Machine-learning estimates, not calculations

[surrogate r2SCAN+rVV10] NbIr(101) (P4/mmm) on a TiSi2(111) (Fddd) substrate: work per unit area to separate the interface into two free surfaces = 3.74 J/m2
[surrogate r2SCAN+rVV10] Nb3Au(111) (Pm-3n) on a ZnS(0001)B (P63mc) substrate (remark: this method failed a lab check: work of separation): work per unit area to separate the interface into two free surfaces = 2.53 J/m2
[surrogate r2SCAN+rVV10] PtTe2(0001) (P-3m1) on a CdS(11-20) (P63mc) substrate (remark: this method failed a lab check: work of separation): work per unit area to separate the interface into two free surfaces = 0.29 J/m2
[surrogate r2SCAN+rVV10] HfW2(100) (Fd-3m) on a CdP2(100) (Pna21) substrate (remark: this method failed a lab check: work of separation): work per unit area to separate the interface into two free surfaces = 3.32 J/m2
[surrogate r2SCAN+rVV10] Ti5Te4(110) (I4/m) on a TiC(100) (Fm-3m) substrate: work per unit area to separate the interface into two free surfaces = 0.88 J/m2
[surrogate r2SCAN+rVV10] HgPo(110) (Fm-3m) on an AuSn(0001) (P63/mmc) substrate: work per unit area to separate the interface into two free surfaces = 1.57 J/m2
[surrogate r2SCAN+rVV10] NbAu2(11-20) (P6/mmm) on a RhSi(100) (P213) substrate: work per unit area to separate the interface into two free surfaces = 3.17 J/m2
[surrogate r2SCAN+rVV10] Bi3Se4(0001) (R-3m) on a Pd(110) (Fm-3m) substrate: work per unit area to separate the interface into two free surfaces = 2.25 J/m2
[surrogate r2SCAN+rVV10] NbC(100) (Fm-3m) on an Y2BiO2(001) (I4/mmm) substrate: work per unit area to separate the interface into two free surfaces = 2.07 J/m2
[surrogate r2SCAN+rVV10] Ac(111) (Fm-3m) on a Zr(0001) (P63/mmc) substrate: work per unit area to separate the interface into two free surfaces = 2.3 J/m2
[surrogate r2SCAN+rVV10] NbAu2(10-10) (P6/mmm) on a Cu3Sn(001) (Pmmn) substrate: work per unit area to separate the interface into two free surfaces = 3.32 J/m2
[surrogate r2SCAN+rVV10] ZnF2(100) (P42/mnm) on a Cs2HgO2(110) (I4/mmm) substrate: work per unit area to separate the interface into two free surfaces = 0.47 J/m2
[surrogate r2SCAN+rVV10] Im-3m Ta(110) on P21/m ZrTe3(001): work per unit area to separate the interface into two free surfaces = 2.11 J/m2
[surrogate r2SCAN+rVV10] Al(001) deposited on NaCl(001) (remark: this method failed a lab check: a work of adhesion's change between two substrates): reversible work per unit area to separate the interface into two free surfaces = 0.27 J/m2
[surrogate r2SCAN+rVV10] Zr5Te4(100) (I4/m) on a CuGaSe2(110) (I-42d) substrate (remark: this method failed a lab check: work of separation): work per unit area to separate the interface into two free surfaces = 0.9 J/m2
[surrogate r2SCAN+rVV10] Mo5Si3(100) (I4/mcm) on a HfO2(001) (P42/nmc) substrate (remark: this method failed a lab check: work of separation): work per unit area to separate the interface into two free surfaces = 1.58 J/m2